* O impurity in Mo at T = 500 K: ML-r2SCAN segregation free energy at grain boundaries (ΔF_seg) -2.69 eV
* Ca in Al at 500 K: ML-r2SCAN segregation free energy at grain boundaries (ΔF_seg) -1.11 eV
* Cr impurity in Au at T = 650 K: ML-r2SCAN segregation free energy at grain boundaries (ΔF_seg) -0.10 eV
* Zr impurity in Ni at T = 700 K: ML-r2SCAN segregation free energy at grain boundaries (ΔF_seg) -1.13 eV
* Se impurity in Al at T = 500 K: ML-r2SCAN segregation free energy at grain boundaries (ΔF_seg) -0.92 eV
* Si impurity in Ni at T = 700 K: ML-r2SCAN segregation free energy at grain boundaries (ΔF_seg) -0.39 eV
* Ba in hcp Co at 450 K: ML-r2SCAN segregation free energy at grain boundaries (ΔF_seg) -2.07 eV
* Cr impurity in Pt at T = 500 K: ML-r2SCAN segregation free energy at grain boundaries (ΔF_seg) 0.06 eV
* Ba impurity in W at T = 750 K: ML-r2SCAN segregation free energy at grain boundaries (ΔF_seg) -3.07 eV
* Tl impurity in Al at T = 900 K: ML-r2SCAN segregation free energy at grain boundaries (ΔF_seg) -0.73 eV
* Zr in Ni at 500 K: ML-r2SCAN segregation free energy at grain boundaries (ΔF_seg) -1.15 eV
* Sc dissolved in Co (hcp) at 600 K: ML-r2SCAN segregation free energy at grain boundaries (ΔF_seg) -0.70 eV